Surrogate-model predictions

germanium, tellurium at a germanium site beside an Ag_Ge substitution by ML-HSE06 -> binding energy associated with Ag_Ge(-2) + Te_Ge(+2) + e⁻ → Ag_Ge–Te_Ge(-1) 1.61 eV
w-AlN, complex of Ti substituting for Al and a Li interstitial by surrogate HSE06 -> complex binding energy for total charge +2 -0.47 eV
monoclinic ZrO2, La_Zr-C_i complex by ML-predicted HSE06 -> fixed-charge binding energy for La_Zr(-1) + C_i(-2) → La_Zr–C_i(-3) -0.05 eV
β-Ga2O3, Cu_i-Li_i complex by ML-HSE06 -> complex binding energy, Cu_i(+1) + Li_i(+1) → Cu_i–Li_i(+2) -0.11 eV
zinc-blende GaSb in F-43m, complex of a Zr atom occupying a Ga site and an extra, interstitial F atom by ML-predicted HSE06 -> stabilization energy of the pair in Zr_Ga(+1) + F_i(-1) → Zr_Ga–F_i(0) 0.56 eV
cubic BN, titanium atom occupying a boron site paired with an extra, interstitial boron atom by ML-estimated HSE06 -> association energy for Ti_B(+1) + B_i(+1) → Ti_B–B_i(+2) -0.46 eV
wurtzite GaN, interstitial sodium beside interstitial cobalt by ML-predicted HSE06 -> energy lowering upon pairing, Co_i(+1) + Na_i(+1) + 2 e⁻ → Co_i–Na_i(0) -0.16 eV
zinc-blende SiGe in F-43m, N_Si-Sc_Ge pair, an ordered alloy by ML-estimated HSE06 -> binding energy (positive if they attract) (between neutral defects) 1.93 eV
monoclinic HfO2 in P21/c, tin substituting for hafnium next to interstitial nitrogen by ML-predicted HSE06 -> binding energy for all-neutral constituents 0.17 eV
θ-Al2O3 in C2/m, nearest-neighbor pair of indium substituting for aluminum and gallium at an aluminum site by surrogate HSE06 -> charge-conserving binding energy for Ga_Al(0) + In_Al(0) → Ga_Al–In_Al(0) 0.01 eV
HfZrO4 in Pc, chromium atom at an interstitial site beside substitutional nitrogen on the oxygen sublattice, an ordered alloy by surrogate HSE06 -> binding energy (attraction positive) for N_O(-1) + Cr_i(-2) → N_O–Cr_i(-3) -0.05 eV
cubic BAs in F-43m, nearest-neighbor pair of interstitial H and Al replacing a B atom by ML-estimated HSE06 -> pair binding energy for a Fermi level at mid-gap 0.15 eV